These calculated values have been blurred a little, so none is exact.

The approximate HSE06 functional places the (4+/3+) charge transition level below the CBM for Ga on Hf's site next to N on O's site in HfZrO4 (Pc, an ordered alloy) (remark: Ga_Hf–N_O(+4) has rearranged away from the named sites) at about 4.52 eV.
Modelling O on C's site next to a vacancy of C in C (Fd-3m) with approximate HSE06, one finds that the (2+/1+) charge transition level below the CBM is 5.1 eV.
The entry for Hᵢ in ZrSiO₄ (I4₁/amd) records the approximate HSE06 (1+/1−) charge transition level below the CBM as 1.2 eV.
Estimated (0/2−) charge transition level below the CBM for F on O's site next to Ge on La's site in hexagonal La2O3 (P-3m1) (remark: the host may rearrange around F_O–Ge_La(-2)) (approximate HSE06): 0.42 eV.
If you need the (3−/4−) charge transition level below the CBM for the Mg_Al-Ge_Al associate in α-Al₂O₃ (R-3c) (remark: some electrons of Ge_Al–Mg_Al(-3) may be the host's own; some electrons of Ge_Al–Mg_Al(-4) may be the host's own), approximate HSE06 gives 0.00 eV.
This section concerns the V_Sn-Sb_Sn associate in rutile SnO₂ (P4₂/mnm) (remark: Sb_Sn–v_Sn(+1) can rearrange into a lower defect; the host may rearrange around Sb_Sn–v_Sn(+1); the host may rearrange around Sb_Sn–v_Sn(0); Sb_Sn–v_Sn can rearrange into a lower defect), whose (1+/0) charge transition level below the CBM in approximate HSE06 is 1.85 eV.
Result for the V_O-Si_Al associate in rhombohedral perovskite LaAlO₃, approximate HSE06 level, (3+/2+) charge transition level below the CBM: about 2.1 eV.
The (1+/0) charge transition level below the CBM obtained with approximate HSE06 for the S_C-Ga_Si associate in 4H-SiC is about -0.31 eV.
The short answer is that the approximate HSE06 (2+/0) charge transition level below the CBM for the N_O-Ag_Zn associate in ZnO is about 1.43 eV.
Checked the approximate HSE06 (1+/0) charge transition level below the CBM for Li on Mg's site next to Ti on Mg's site in MgO (Fm-3m) and got 2.22 eV.
For the (0/2−) charge transition level below the CBM of the Zn_Al-Cl_O associate in sapphire (Al₂O₃) (remark: at or just beyond a band edge in HSE06), approximate HSE06 yields about 0.16 eV.
Next is the C_N-C_N associate in hexagonal BN, where approximate HSE06 puts the (1+/0) charge transition level below the CBM at 4.8 eV.
Estimated (1−/2−) charge transition level below the CBM for the Fᵢ-Sc_Hf associate in monoclinic HfO₂ (P2₁/c) (remark: the host may rearrange around Sc_Hf–F_i(-1); Sc_Hf–F_i can rearrange into a lower defect) (approximate HSE06): about 3.82 eV.
With exchange and correlation described by approximate HSE06, the (2−/4−) charge transition level below the CBM for the C_O-Ba_Hf associate in monoclinic HfO₂ (P2₁/c) (remark: Ba_Hf–C_O(-2) has rearranged away from the named sites; the host may rearrange around Ba_Hf–C_O(-2)) is 1.0 eV.
We consider N_O in zircon-type HfSiO₄, for which the approximate HSE06 (2+/1+) charge transition level below the CBM is 6.11 eV.
